Estimated by a model fitted to DFT

- monoclinic hafnium zirconate [Pc, No. 7], complex of a lanthanum-for-zirconium substitution and a phosphorus-for-zirconium substitution, alloy in an ordered configuration: ML-estimated HSE06 hybrid DFT (remark: shallow levels aren't counted) (2+/+) defect level below the bottom of the conduction band 5.2 eV
- elemental silicon, complex of bismuth at a substitutional site and an iron interstitial: estimated HSE06 hybrid DFT (remark: shallow levels aren't counted) (+/0) defect level below the bottom of the conduction band 0.09 eV
- 4H-carborundum, complex of a gallium-for-silicon substitution and a vanadium-for-silicon substitution: ML-HSE06 hybrid DFT (remark: shallow levels aren't counted) (0/-) defect level below the bottom of the conduction band 1.57 eV
- MgO [Fm-3m], La on Mg's site next to interstitial Ni: estimated HSE06 hybrid DFT (remark: shallow levels aren't counted) (2+/+) defect level below the bottom of the conduction band 2.99 eV
- monoclinic zirconium oxide [P2₁/c, No. 14], complex of a beryllium-for-zirconium substitution and a tantalum-for-zirconium substitution: ML-HSE06 hybrid DFT (remark: shallow levels aren't counted) (-/2-) defect level below the bottom of the conduction band 0.22 eV
- indium(III) phosphide, complex of a calcium-for-indium substitution and a magnesium-for-indium substitution: ML-predicted HSE06 hybrid DFT (remark: shallow levels aren't counted) (-/2-) defect level below the bottom of the conduction band 1.05 eV
- alpha-quartz silicon dioxide, complex of a silicon vacancy defect and a hydrogen interstitial: ML-estimated HSE06 hybrid DFT (remark: shallow levels aren't counted) (+/0) defect level below the bottom of the conduction band 5.58 eV
- α-stannous oxide, complex of an indium-for-tin substitution and a titanium-for-tin substitution: estimated HSE06 hybrid DFT (remark: shallow levels aren't counted) (0/-) defect level below the bottom of the conduction band 0.53 eV
- monoclinic gallia, complex of a rhenium-for-gallium substitution and a cobalt interstitial: ML-predicted HSE06 hybrid DFT (remark: shallow levels aren't counted) (4+/3+) defect level below the bottom of the conduction band 2.49 eV
- wurtzite GaN [P63mc], As on N's site next to interstitial K: surrogate HSE06 hybrid DFT (remark: shallow levels aren't counted) (2+/+) defect level below the bottom of the conduction band 3.15 eV
- cadmium(II) telluride, complex of a gallium-for-cadmium substitution and a chromium interstitial: surrogate HSE06 hybrid DFT (remark: shallow levels aren't counted) (2+/+) defect level below the bottom of the conduction band 0.92 eV
- monoclinic HfO2 [P21/c], Na on Hf's site next to Ta on Hf's site: ML-estimated HSE06 hybrid DFT (remark: shallow levels aren't counted) (2+/+) defect level below the bottom of the conduction band 5.26 eV